## Cu2GeHfTe2 (Imm2, no. 44), (112) surface
ML-r²SCAN results
WF: 4.60 eV

## Ru3Tc (Pmmn, no. 59), (201) surface
ML-r²SCAN results
WF: 4.77 eV

## Ac2CuGe8La2 (P-62m, no. 189), (11-21) surface
ML-r²SCAN results
WF: 3.56 eV

## Mo2RuV3 (P6_3/mmc, no. 194), (0001) surface
ML-r²SCAN results
WF: 4.06 eV

## HfNiTi4 (P4/mmm, no. 123), (110) surface
ML-r²SCAN results
WF: 4.08 eV

## α-CaGe2, (10-12) surface
ML-r²SCAN results
WF: 3.78 eV

## Hf3Sb (I-4, no. 82), (110) surface
ML-r²SCAN+D4 results
WF: 3.57 eV

## Hf2CoTe (P21/m), (102) surface
ML-r²SCAN results
WF: 3.75 eV